Estimated by a model fitted to DFT

compound; functional; work of separation [J/m²]
BaMgF4(010) (Cmc2_1)/Li2Se(110) (Fm-3m); surrogate r2SCAN+rVV10; 0.88
BaMoO3(100) (Pm-3m)/Ti8C5(01-12) (R-3m); surrogate r2SCAN+rVV10; 3.93